Task: estimate the ML-r2SCAN+rVV10 and r2SCAN result for Bi4Te3S3 (space group Pmc21).
Answer: highest electromechanical coupling constant K² (thickness mode) 1.30 %

Task: estimate the ML-r²SCAN result for cubic AgCo<sub>4</sub>InSe<sub>8</sub> (space group F-43m, #216).
Answer: highest electromechanical coupling constant K² (thickness mode) 0.11 %

Q: What does ML-r2SCAN+rVV10 and r2SCAN give for rhombohedral BaSrOS (space group R3m, #160)?
A: The highest electromechanical coupling constant K² (thickness mode) is 2.29 %.

Task: estimate the ML-r2SCAN+U result for Mg2Ir3O8 (space group P63mc).
Answer: highest electromechanical coupling constant K² (thickness mode) 1.27 %

Q: What does ML-r²SCAN give for Li7SbO6 (space group R3)?
A: The highest electromechanical coupling constant K² (thickness mode) is 2.75 %.

Q: What does ML-r2SCAN+rVV10 and r2SCAN give for orthorhombic Ba<sub>2</sub>BiInS<sub>5</sub> (space group Cmc2<sub>1</sub>, #36)?
A: The highest electromechanical coupling constant K² (thickness mode) is 0.60 %.

Q: What does ML-r2SCAN+rVV10 and r2SCAN give for BaSrAuSb (space group F-43m)?
A: The highest electromechanical coupling constant K² (thickness mode) is 0.14 %.

Q: What does ML-r²SCAN give for tetragonal MgSiN<sub>2</sub> (space group I-42d, #122)?
A: The highest electromechanical coupling constant K² (thickness mode) is 2.72 %.

Task: estimate the ML-r²SCAN result for tetragonal Be<sub>2</sub>PoTe (space group I-42d, #122).
Answer: highest electromechanical coupling constant K² (thickness mode) 0.94 %

Task: estimate the ML-r2SCAN+rVV10 and r2SCAN result for ZnAl2Te3S (space group P1).
Answer: highest electromechanical coupling constant K² (thickness mode) 0.31 %

Task: estimate the ML-r2SCAN+rVV10 and r2SCAN result for rhombohedral Ga<sub>7</sub>S<sub>10</sub> (space group R32, #155).
Answer: highest electromechanical coupling constant K² (thickness mode) 0.04 %

Q: What does ML-r²SCAN give for monoclinic Mg<sub>3</sub>GeO<sub>5</sub> (space group P2<sub>1</sub>, #4)?
A: The highest electromechanical coupling constant K² (thickness mode) is 2.72 %.

Task: estimate the ML-r²SCAN result for orthorhombic LiHSO<sub>3</sub> (space group P2<sub>1</sub>2<sub>1</sub>2<sub>1</sub>, #19).
Answer: highest electromechanical coupling constant K² (thickness mode) 0.17 %

Task: estimate the ML-r²SCAN result for CaB5O7F3 (space group Cmc21).
Answer: highest electromechanical coupling constant K² (thickness mode) 3.73 %

Q: What does ML-r²SCAN give for YH2PO3 (space group Pna21)?
A: The highest electromechanical coupling constant K² (thickness mode) is 0.53 %.

Q: What does ML-r²SCAN give for B2Bi4O9 (space group C2)?
A: The highest electromechanical coupling constant K² (thickness mode) is 7.96 %.

Task: estimate the ML-r²SCAN result for monoclinic Ba<sub>3</sub>SrMg<sub>2</sub>Cd<sub>2</sub>F<sub>16</sub> (space group Cm, #8).
Answer: highest electromechanical coupling constant K² (thickness mode) 2.60 %

Task: estimate the ML-r²SCAN result for trigonal GeS<sub>2</sub> (space group P3<sub>1</sub>21, #152).
Answer: highest electromechanical coupling constant K² (thickness mode) 0.12 %

Q: What does ML-r²SCAN give for Sc(H2PO4)3 (space group R3c)?
A: The highest electromechanical coupling constant K² (thickness mode) is 3.28 %.

Task: estimate the ML-r2SCAN+rVV10 and r2SCAN result for orthorhombic Al<sub>2</sub>Se<sub>2</sub>Te (space group Imm2, #44).
Answer: highest electromechanical coupling constant K² (thickness mode) 0.81 %

Q: What does ML-r²SCAN give for cubic ScPtSb (space group F-43m, #216)?
A: The highest electromechanical coupling constant K² (thickness mode) is 0.12 %.

Q: What does ML-r2SCAN+U and HSE06 give for rhombohedral Zn<sub>2</sub>FeAsO<sub>6</sub> (space group R3, #146)?
A: The highest electromechanical coupling constant K² (thickness mode) is 3.50 %.

Task: estimate the ML-r2SCAN+U and HSE06 result for monoclinic Ti<sub>6</sub>Al<sub>5</sub>Sb<sub>3</sub>P<sub>3</sub>O<sub>34</sub> (space group Pm, #6).
Answer: highest electromechanical coupling constant K² (thickness mode) 2.56 %

Q: What does ML-r2SCAN+rVV10 and r2SCAN give for trigonal La<sub>6</sub>CoGe<sub>2</sub>S<sub>14</sub> (space group P3, #143)?
A: The highest electromechanical coupling constant K² (thickness mode) is 3.32 %.